All results below come from a machine-learned surrogate that estimates what the named method would give; none is a calculation or measurement. Some random noise has been added.

This section concerns a single Sn2V defect in diamond cubic Si (Fd-3m) after capturing an extra Li atom between lattice sites (remark: all defects neutral), whose binding energy of the added interstitial in surrogate HSE06 is about 1.4 eV.
With surrogate r²SCAN+rVV10, the relaxed work of separation (impurity left on the energetically preferred surface) for Rh(111) on Ga2O3(010) (β-gallia type) with 3/4 ML of O trapped beneath the film (remark: this method failed a lab check: a work of adhesion's change between two substrates) is 1.1 J m⁻².
In surrogate HSE06, the binding energy E_b (neutral defects, positive = bound) associated with Si on N's site next to interstitial Cr in wurtzite AlN (P63mc) is 5.8 eV.
The value we adopt for the surrogate HSE06 binding energy (positive if they attract) (between neutral defects) of the H_{P}–La_{In} complex in ZB InP is 1.0 eV.
The entry for a substitutional Zn atom at the interface of YGa on Ge(100) (remark: an idealized interface) records the surrogate r2SCAN segregation energy as -1.4 eV.
